Values estimated by a neural network for known or invented materials (not calculations):

- Al3Mo on amorphous SiO2: ML-r²SCAN (remark: a learned potential made the glass) work per unit area to separate the interface without relaxation 0.62 J/m2
- TlGe2O3 (space group P-3m1): ML-r²SCAN estimated bandgap energy 0.88 eV
- Ni7As (space group Fm-3m): ML-r²SCAN estimated bandgap energy 0.00 eV
- HgMg2Se3 (space group Cc): ML-r²SCAN r2SCAN-BTE orientationally averaged lattice thermal conductivity at room temperature in the isotopically pure limit 1.36 W/(m·K)
- CuAu (101) in contact with LaGaO3 (010) (orthorhombic perovskite structure): ML-r2SCAN+rVV10 (remark: this method failed a lab check) work of separation W_sep 1.67 J/m2
- Co (0001) in contact with YAlO3 (001) (orthorhombic perovskite structure): ML-r2SCAN+rVV10 with HSE06 band edges Schottky barrier Φ_n 3.40 eV
- Mo (110) in contact with W5Si3 (101) (W5Si3 structure): ML-r2SCAN+rVV10 (remark: this method failed a lab check) work of separation W_sep 4.89 J/m2
- AuSn (space group P63/mmc), (21-30) surface: ML-r²SCAN vacuum work function 4.42 eV
- amorphous Sc0.6Sm0.4O1.5 on In2AsP: ML-r2SCAN with hybrid band edges (remark: a learned potential made the glass; this method failed a lab check; 4f levels left out) conduction band offset ΔE_c (positive if lower in In2AsP) 2.88 eV
- Ga2InN3 (space group Cmc2_1): ML-HSE06 high-frequency dielectric constant ε_∞ 5.68
- TiGe (space group P4/mmm): ML-r²SCAN intrinsic resistivity at 300 K 29.0 uOhm cm
- NiBa3P2 (space group Pnma): ML-HSE06 estimated bandgap energy 0.40 eV
- AlZnAsTe (01-18) (space group R3m): ML-r2SCAN+rVV10 E_surf 0.69 J/m2
- Pnma CaSnO3(010) on P-3m1 La2O2S(01-11): ML-r2SCAN+rVV10 with HSE06 band edges valence band offset ΔE_v (positive if lower in La2O2S) -1.29 eV
- Pt5Cd2ZnY3 (space group P4/mmm): ML-r²SCAN shear modulus G 37.3 GPa
- AgBiCe2S5 (space group Pnma): ML-r²SCAN electron effective mass m* 5.0 m_e
- PdSn3In4Ba6 (40-1) (space group C2/m): ML-r²SCAN E_surf 0.51 J/m2
- Cu2RbH3Se2O10 (101) (space group I4_1/a): ML-r²SCAN VBM depth below vacuum 6.29 eV
- Al, isolated Ac impurity: ML-r²SCAN heat of solution ΔH_sol from the pure element 1.51 eV
- Nd7ThRu8O24 (space group Pmm2), (010) surface: ML-r²SCAN E_surf 1.51 J/m2
- YPd3 (space group P63/mmc), (21-30) surface: ML-r²SCAN E_surf 1.62 J/m2
- SrGe in contact with c-BN (001): ML-r²SCAN interfacial energy 3.82 J/m2
- MnSn2SbTe5 (space group Cmc21): ML-r2SCAN+rVV10 K_0 26.0 GPa
- C17H12N2 (space group P-1): ML-DD-r2SCANH with spin-orbit coupling estimated bandgap energy 3.88 eV